# Output of a DFT surrogate for possibly hypothetical materials

[ML-r2SCAN] Sc₆U₃Fe₂₀Ge₁₈Rh₈ in Cm, monoclinic: density of states at the Fermi energy = 0.518 per eV per atom
[ML-LDA] Cu₇Mg₂ in I4/mmm, tetragonal: magnetic moment = 0.000 μB/atom
[ML-r²SCAN+rVV10] Cs₃Ir₂Br₉ in P6₃/mmc, hexagonal: bulk modulus (K) = 17 GPa
[ML-r2SCAN] Sr2CoTeO6 in P21/c: average longitudinal optical (LO) phonon energy = 57.2 meV
[ML-r²SCAN+rVV10] R-3m PdCoO2(0001) on R-3m RbSmSe2(0001): interfacial dipole shift = 3.76 eV
[ML-r2SCAN] CsPt2S3 in R-3m: single-crystal elastic constant C33 = 31 GPa
[ML-r²SCAN+U] monoclinic La₂CoMnO₆(100) surface: azimuthally averaged tensile surface stress = 1.26 N/m
[ML-r²SCAN+rVV10] Ba₆CaMgTe₈ in P1̄, triclinic: valence-band separation Ev1 − Ev2 = 0.003 eV
[ML-r2SCAN] HfAs2 in Pnma: formation energy per atom including spin-orbit coupling = -0.87 eV/atom
[ML-HSE06] AgBiS₂ in C2/c, monoclinic: sub-gap reflectivity R = 0.260
[ML-r2SCAN] Y3O4Br in Cmcm: F_vib(298 K) = 18 meV atom⁻¹
[ML-r²SCAN with spin–orbit coupling] KSi₂N₃ in Cmc2₁, orthorhombic: conduction-band spin splitting = 0.0 meV